Estimates, from a fitted model

Columns: ML-estimated bandgap [electronvolts]; ML-estimated tensile modulus [GPa]; ML-estimated thermal expansion coefficient α [10⁻⁶/K]; ML-estimated melting temperature [K]
Tl₄CdF₆: 3.90 31.9 25.6 704
GeSrS₃: 3.04 49.7 13.6 1207
P6₃mc Zr₀.₉₅Hf₀.₀₅S₂: 1.81 62 12.9 1619
KRb₀.₀₁Li₀.₉₉CrO₄: 2.57 33.6 29.6 946
Rb2SnBr3.4Cl2.6: 3.28 16.3 38.4 779
Dy₂Se₃ (dysprosium(III) selenide) (P2₁/m): 1.83 76 11.4 1885
CsTaO₃ (caesium tantalate): 3.86 102 13.1 1673
GaAs₀.₈₉Bi₀.₁₁: 0.76 101 6.2 1219
Pn-3m Cu₁.₇Ni₀.₃O: 2.33 32.0 1.6 1472
Li₀.₈Zn₀.₄₈Ge₁.₅₂Ga₀.₂N₃: 3.46 210 6.5 1642
Ga₁.₉₄Al₀.₀₆O₃: 5.03 224 6.5 1909
F-43m Ge0.9Si0.1C: 2.47 360 3.5 1883
Na3Gd2I9: 3.49 17.4 27.7 821
K₀.₉Cs₀.₁AsSe₂: 1.81 21.5 31.7 737
Tl2SnO3: 2.36 42.3 15.0 1008
AgAl5S8: 3.33 62 9.1 1459